Within ML-r2SCAN, Sr2ScSbO6 (Cc) is found to have an effective mass (holes) of 2.5 m_0.
Zn2Co2OF7 (C2) was studied in ML-r2SCAN+U, where its effective mass (holes) equals 14 m_0.
Within ML-r2SCAN, CdZnSiO4 (No. 62) is found to have an effective mass (holes) of 2.5 m_0.
Cd(NH3)2Br2 (No. 12) was studied in ML-r2SCAN+rVV10, where its effective mass (holes) equals 1.7 m_0.
AuZrO4 (No. 20) was studied in ML-r2SCAN+U, where its effective mass (holes) equals 4 m_0.
Within ML-r2SCAN+rVV10, Li(NH3)2NH2 (No. 20) is found to have an effective mass (holes) of 6 m_0.
Within ML-r2SCAN+U, Na3CrF6 (No. 225) is found to have an effective mass (holes) of 26 m_0.
Within ML-r2SCAN+rVV10, Ac8Te7SeO4 (Ibam) is found to have an effective mass (holes) of 0.7 m_0.
Within ML-r2SCAN+rVV10, Li2Sn2S3 (No. 2) is found to have an effective mass (holes) of 0.5 m_0.
H13IrC11N8 (P-1) was studied in ML-r2SCAN+rVV10, where its effective mass (holes) equals 5 m_0.
CrTi3V8O28 (No. 155) was studied in ML-r2SCAN, where its effective mass (holes) equals 10 m_0.
Mg3ZnGe4Te6S4 (No. 13) was studied in ML-r2SCAN, where its effective mass (holes) equals 0.7 m_0.
Within ML-r2SCAN+rVV10, without spin-orbit coupling, averaged at 300 K, over all directions, Cs4Cd3Cu2Ge3Te12 (No. 19) is found to have a mean hole effective mass mh* of 1.3 m_0.
Within ML-r2SCAN, sulfospurrite (Ca5Si2O8(SO4)) is found to have an effective mass (holes) of 8 m_0.
Within ML-r2SCAN+rVV10, TlKPbS2 (No. 12) is found to have an effective mass (holes) of 0.9 m_0.
Within ML-r2SCAN, KCaHCl2 (No. 129) is found to have an effective mass (holes) of 5 m_0.